Estimates, from a fitted model

Table. ML-estimated lattice constant a [Å].
TaFe(SnO₃)₂ [Pm3̄m, cubic]: 4.958
RbAg₁₃ [Fm3̄c, cubic]: 9.57
TiH10C6Br [P41]: 10.10
CePt₃B₀.₅₉Si₀.₄₁ [P4mm, tetragonal]: 4.197
Ag₆PO₅Cl [F4̄3m, cubic]: 9.00
CrAs0.3Sb0.7 [P63/mmc]: 4.077
Tl₂Br₆Re [Fm3̄m, cubic]: 9.89
TbP₂Pd [P4/nmm, tetragonal]: 3.861
Ni17Si4 [F-43m]: 7.06
LaSbAu2 [P63/mmc]: 4.799
Ti₀.₉₅Hf₀.₀₅Ni₁.₀₆Sn [F4̄3m, cubic]: 6.038
LaCuS₀.₉Se₀.₁O [P4/nmm, tetragonal]: 4.053
Co₃Sn₂S₁.₀₄Se₀.₉₆ [R3̄m, rhombohedral]: 5.318
NaAlNiF6 [P42/mnm]: 5.868
AuSb [P63/mmc]: 4.243
FeZnCu₂ [Fm3̄m, cubic]: 5.528